Estimates, from a fitted model

Columns: ML-estimated bulk modulus [gigapascals]; ML-estimated formation enthalpy [eV per atom]; ML-estimated Debye temperature [K]; ML-estimated thermal conductivity κ [W/m·K]
Sc2S: 88, -1.46, 434, 10.9
HfO₄Zn₂ (Fd3̄m, No. 227): 164, -2.66, 425, 4.74
TaFe₀.₃₄V₁.₆₆: 201, -0.08, 334, 16.7
V₄Mn₂O: 187, -0.71, 430, 11.3
Si₁.₂Ba₀.₈MgGe₂O₇: 86, -2.68, 459, 2.37
SrMgSe₂: 49.0, -1.91, 280, 2.69
Ba₂NiSeO₆: 92, -2.08, 351, 2.48
Sr₄Mn₂AlAs₅: 47.1, -1.04, 258, 1.56
Ge0.8Sn0.2S: 36.1, -0.39, 253, 0.96
Y₂Ge₄N₆C: 113, -0.66, 470, 5.2
Ti₀.₆Nb₀.₄N: 294, -1.59, 705, 46.7
Mn₀.₂₁Zn₀.₇₉Se: 61, -0.86, 250, 4.53
SmTeO₃: 91, -2.49, 310, 1.79
Ni2Ag2H4Se2S11: 25.8, -0.16, 225, 1.31
Ge₄Rh₅: 175, -0.53, 337, 8.0
FeGePt₂ (Fm3̄m, No. 225): 203, -0.34, 203, 9.7